| compound | space group | system | functional | remark | result |
|---|---|---|---|---|---|
| In₀.₉₃₇₅Al₀.₀₆₂₅As₀.₈₇₅Sb₀.₁₂₅/InAsP (37.5% P) grown on GaSb(110) | - | - | ML-HSE06 + spin-orbit coupling | this method failed a lab check | CBM of InAs₀.₆₂₅P₀.₃₇₅ relative to In₀.₉₃₇₅Al₀.₀₆₂₅As₀.₈₇₅Sb₀.₁₂₅ -0.01 eV |
| Ba6SrZr(BO3)6 | R-3 | Dy on Sr's site | ML-DFT-HSE06 | further charges may be stable; 4f levels left out | ε(+/0) − Ev 4.84 eV |
| YPb₃/α-Ga₂O₃ (0001) stack | - | - | ML-r2SCAN with HSE06 band edges | this method failed a lab check | Schottky barrier Φn 0.43 eV |
| crystalline Pt₃Ni gate on amorphous SiO₂ | - | - | ML-DFT-r2SCAN | a learned potential made the glass; this method failed a lab check | effective gate work function φm,eff 5.21 eV |
| NaAlP2S6 | Pba2 | - | ML-r2SCAN+rVV10 | - | shear modulus 14.4 GPa |
| amorphous Al₀.₄Zn₀.₃₈Zr₀.₂₂O₁.₃₁₆N₀.₀₆₉ | - | - | ML-r2SCAN+rVV10 | a learned potential made the glass | mass density ρm 4.53 g cm⁻³ |
| monoclinic lanthanum diarsenide | No. 14 | Sn at the As position (Sn_As) | ML-r2SCAN+rVV10 with HSE06 band edges | further charges may be stable | acceptor ionization energy (0/-) 0.17 eV |
| Pt7Cu on InGaAs2(001) | - | - | ML-DFT-r2SCAN | - | interface energy -0.04 J m-2 |
| SiGe (84.375% Ge)/AlAs grown on AlP(001) | - | - | ML-HSE06 + spin-orbit coupling | this method failed a lab check | VBM of Si₀.₁₅₆₂₅Ge₀.₈₄₃₇₅ relative to AlAs 1.15 eV |
| Ge/Hg₀.₃₇₅Zn₀.₀₆₂₅Mg₀.₅₆₂₅Se grown on GaAs(001) | - | - | ML-HSE06 + spin-orbit coupling | this method failed a lab check | CBM of Hg₀.₃₇₅Zn₀.₀₆₂₅Mg₀.₅₆₂₅Se relative to Ge -0.38 eV |
| amorphous Ni₅₄La₁₀N₃₆ | - | - | ML-DFT-r2SCAN | a learned potential made the glass | formation energy per atom -0.18 eV atom⁻¹ |
| amorphous C51Al27H12N10 at 1.980 g/cm³ | - | - | ML-r2SCAN+rVV10 | a learned potential made the glass | modulus of elasticity 143 GPa |
| Pd (111) deposited on CaO (001) | - | - | ML-r2SCAN+rVV10 | this method failed a lab check | W_sep 1.13 J m-2 |
| monoclinic Pr₂(HPO₃)₃·H₂O | No. 14 | Cl at the O position (Cl_O) | ML-DFT-HSE06 | further charges may be stable; 4f levels left out | ε(+/0) − Ev 4.21 eV |
| triclinic Ba₂BiCoO₅ | No. 1 | - | ML-r2SCAN+U+rVV10 | - | bulk elastic modulus 63 GPa |
| Im-3m Fe(110) on R-3m NaErS2(10-14) | - | - | ML-r2SCAN+rVV10 with HSE06 band edges | this method failed a lab check; 4f levels left out | Schottky barrier Φn 0.57 eV |
| (112̄0) hexagonal LiTlSeO₄ surface | No. 173 | - | ML-DFT-r2SCAN | - | γ_surf 0.27 J m-2 |
| orthorhombic GaAsF₆ | No. 19 | - | ML-r2SCAN+rVV10 | - | estimated energy band gap 5.44 eV |
| ZrRuSi | P-62m | (11-21) surface | ML-RPBE | - | C adsorption energy (RPBE) 1.67 eV |
| triclinic Cs₅Ra₆B₉H₄₀ | No. 2 | - | ML-DFT-r2SCAN | - | enthalpy of formation -0.42 eV atom⁻¹ |
| Cs2AgGdCl6 | Fm-3m | - | ML-r2SCAN+rVV10 | - | shear modulus 11.2 GPa |
| hexagonal Cu₉O₈(O₂) | No. 192 | - | ML-r2SCAN+U | - | estimated energy band gap 0.00 eV |
| tetragonal LaFeGa₅Ge | No. 99 | - | ML-DFT-r2SCAN | - | enthalpy of formation -0.32 eV atom⁻¹ |
| Sc2RhCuIn4 | Amm2 | - | ML-DFT-r2SCAN | - | estimated energy band gap 0.00 eV |
| MoC (112̄0) contact on hexagonal MoS₂ (0001) | - | - | ML-r2SCAN+rVV10 with HSE06 band edges | this method failed a lab check | Schottky barrier Φn 0.49 eV |
| triclinic Bi₃O₂SeSI | No. 1 | - | ML-r2SCAN+rVV10 | - | mh 1.08 m_e |
| monoclinic hafnium diselenide | No. 15 | N at the Se position (N_Se) | ML-DFT-HSE06 | further charges may be stable | acceptor ionization energy (0/-) 0.00 eV |
| amorphous Al56Si27Co17 oxide | - | - | ML-r2SCAN+rVV10 | a learned potential made the glass | formation energy per atom -2.94 eV atom⁻¹ |
| β-tellurium trioxide | - | - | ML-DFT-r2SCAN | - | mean linear CTE at room temperature 7.4 ppm/°C |
| Zn impurity in Al at T = 400 K | - | - | ML-DFT-r2SCAN | - | free energy change per solute atom on segregation from the bulk to grain boundaries -0.16 eV |
| (010) orthorhombic NaEr₉Si₃Bi₂Te₁₀ surface | No. 71 | - | ML-r2SCAN+rVV10 | - | work function Φ 4.01 eV |
| In0.25Ga0.75As0.25Sb0.75/Cd0.25Mg0.75S0.1875Te0.8125 on Al0.5Ga0.5Sb(001) | - | - | ML-HSE06 + spin-orbit coupling | this method failed a lab check | CBM of Cd₀.₂₅Mg₀.₇₅S₀.₁₈₇₅Te₀.₈₁₂₅ relative to In₀.₂₅Ga₀.₇₅As₀.₂₅Sb₀.₇₅ 0.82 eV |